Predictions of a model fitted to DFT for real and hypothetical materials

At the ML-r2SCAN+rVV10 level, Zr3CsTe3(21-30) surface (P6_3/m, no. 176) shows a surface formation energy of 0.4 J/m^2.
According to ML-r²SCAN, W4TaSb(103) surface (I4/mmm, no. 139) has a surface formation energy of 2.1 J/m^2.
According to ML-r2SCAN+rVV10, Nb3Bi3Sr2O14(100) surface (P-1, no. 2) has a surface formation energy of 0.8 J/m^2.
According to ML-r²SCAN, InCsAsSe3(011) surface (Fddd, no. 70) has a surface formation energy of 0.1 J/m^2.
At the ML-r²SCAN level, the (201) surface of Sr3Mn3Sn2 (Cmmm) shows a surface formation energy of 0.7 J/m^2.
According to ML-r²SCAN, Ta2HfKN4(0001) surface (P-3m1, no. 164) has a surface formation energy of 0.6 J/m^2.
At the ML-r²SCAN level, NaInI4O12(100) surface (P2_1/c, no. 14) shows a surface formation energy of 0.4 J/m^2.
At the ML-r²SCAN level, GaK3SiO5(120) surface (Pna2_1, no. 33) shows a surface formation energy of 0.7 J/m^2.
At the ML-r²SCAN level, the (20-1) surface of Nb2InS2 (P21/m) shows a surface formation energy of 0.5 J/m^2.
At the ML-r²SCAN level, NbCrInO7(01-12) surface (R-3, no. 148) shows a surface formation energy of 0.5 J/m^2.
At the ML-r2SCAN+rVV10 level, Li2SiSeS2(010) surface (Cmc2_1, no. 36) shows a surface formation energy of 0.4 J/m^2.
At the ML-r²SCAN level, the (110) surface of Be2CaMoO6 (P21/c) shows a surface formation energy of 0.8 J/m^2.
At the ML-r²SCAN level, Nb4Ti12HfY17N4(310) surface (I4/m, no. 87) shows a surface formation energy of 1.3 J/m^2.
According to ML-r²SCAN, Mo7Cr7Ti2(110) surface (I-43m, no. 217) has a surface formation energy of 2.9 J/m^2.
According to ML-r²SCAN, Cd4Zn11Tl2Te16(010) surface (Cm, no. 8) has a surface formation energy of 0.3 J/m^2.
At the ML-r²SCAN level, strontium indate(111) surface (Fd-3m, no. 227) shows a surface formation energy of 1.2 J/m^2.
At the ML-r2SCAN+rVV10 level, C14H22O4(001) surface (P2_1, no. 4) shows a surface formation energy of 0.1 J/m^2.
At the ML-r²SCAN level, MgAgTe2(001) surface (I-42d, no. 122) shows a surface formation energy of 0.3 J/m^2.
According to ML-r2SCAN+rVV10, PuCuBr6(10-2) surface (C2/m, no. 12) has a surface formation energy of 0.2 J/m^2.
According to ML-r2SCAN+rVV10, Sn2AlPt7(101) surface (I4/mmm, no. 139) has a surface formation energy of 1.8 J/m^2.
According to ML-r²SCAN, RuLa3Sb(012) surface (Pnma, no. 62) has a surface formation energy of 0.8 J/m^2.
According to ML-PBEsol, the (011) surface of V2BC (Cmcm) has a surface formation energy of 2.9 J/m^2.
At the ML-r²SCAN level, Ta5Zr10Ge12(201) surface (P4_12_12, no. 92) shows a surface formation energy of 1.9 J/m^2.
At the ML-r²SCAN level, ReNb2Ti(010) surface (Immm, no. 71) shows a surface formation energy of 2.6 J/m^2.